Q: What does ML-r2SCAN+rVV10 with HSE06 band edges give for Pnnm Zr2Se(110) on F-43m BeS(110) (remark: this method failed a lab check)?
A: The n-SBH is 1.14 eV.

Task: estimate the ML-r2SCAN+rVV10 with HSE06 band edges result for Cmcm CrB(010) on Pnma YScO3(100) (remark: this method failed a lab check).
Answer: n-SBH 2.36 eV

Task: estimate the ML-r2SCAN+rVV10 with HSE06 band edges result for Fm-3m YSe(100) on F-43m CdS(111)A, fit 2 (remark: this method failed a lab check).
Answer: n-SBH -0.23 eV

Q: What does ML-r2SCAN+rVV10 with HSE06 band edges give for I4/mmm MoSi2(101) on R-3c TeO3(01-12) (remark: this method failed a lab check)?
A: The n-SBH is -0.11 eV.

Task: estimate the ML-r2SCAN+rVV10 with HSE06 band edges result for a film of Nb3Te(110) [Pm-3n] on HfO2(001) [P42/nmc] (remark: this method failed a lab check).
Answer: n-SBH 1.54 eV

Task: estimate the ML-r2SCAN+rVV10 with HSE06 band edges result for a film of Ru5Si3(110) [Pbam] on ZnFe2O4(100) [Fd-3m] (remark: this method failed a lab check).
Answer: n-SBH 0.98 eV

Task: estimate the ML-r2SCAN+rVV10 with HSE06 band edges result for a film of TiTc(100) [Pm-3m] on ZnSb(001) [Pbca] (remark: this method failed a lab check).
Answer: n-SBH 0.48 eV

Task: estimate the ML-r2SCAN+rVV10 with HSE06 band edges result for a film of PtSi(100) [Pnma] on Rb2Te(111) [Fm-3m] (remark: this method failed a lab check).
Answer: n-SBH 0.90 eV